Surrogate-model predictions

| Crystal | Space group | System | Method | Result |
|---|---|---|---|---|
| monoclinic HfO2 | P21/c | In on Hf's site next to P on Hf's site | ML-predicted HSE06 | binding energy, neutral complex from neutral partners 4.17 eV |
| 3C-SiC | - | complex of S on the C sublattice and a single Ga atom replacing C at nearest-neighbour separation | surrogate HSE06 | binding energy evaluated at the conduction band's bottom 0.84 eV |